At the ML-r2SCAN level, tetragonal BaMgCu₃(116) surface [I4̄m2, no. 119] shows an adsorption energy of O by r2SCAN of -1.85 eV.
According to ML-RPBE, rhombohedral ordered HgSe₀.₇₅S₀.₂₅(112̄0) surface [R3m, no. 160] has an adsorption energy of S by RPBE of 0.89 eV.
At the ML-RPBE level, the (10-11) surface of RbZrBr6 [R-3] shows an adsorption energy of H by RPBE of -0.04 eV.
At the ML-RPBE level, the (111) surface of Ti2MoSn [P4/mmm] shows an adsorption energy of H by RPBE of -0.99 eV.
According to ML-RPBE, cubic IrAg₂Au(110) surface [Fm3̄m, no. 225] has an adsorption energy of CO by RPBE of -1.87 eV.
At the ML-RPBE level, trigonal Bi₂ZnPd₄Te₄(0001) surface [P3m1, no. 156] shows an adsorption energy of CO by RPBE of -0.16 eV.
At the ML-RPBE level, tetragonal Hf₁₂Al₃Sn(101) surface [P4/mmm, no. 123] shows an adsorption energy of H by RPBE of -0.98 eV.
At the ML-RPBE level, tetragonal PtFeSn₄(110) surface [I422, no. 97] shows an adsorption energy of N by RPBE of 0.66 eV.
According to an ML model of the study of adsorption in HSE06 (starting from r2SCAN+rVV10's structures), the (20-1) surface of CsAgTe2 [C2/m] has an adsorption energy of O by HSE06 of 1.82 eV.
According to an ML model of the study of adsorption in HSE06+D4 (starting from r2SCAN's structures), cubic MgS(110) surface [F4̄3m, no. 216] has an adsorption energy of CO by HSE06+D4 of -0.45 eV.
At the ML-RPBE level, rhombohedral Ni₃RhSnS₂(0001) surface [R3̄m, no. 166] shows an adsorption energy of CO by RPBE of -0.80 eV.
According to ML-RPBE, monoclinic Y₄GaSe₃(021) surface [Cm, no. 8] has an adsorption energy of N by RPBE of -0.85 eV.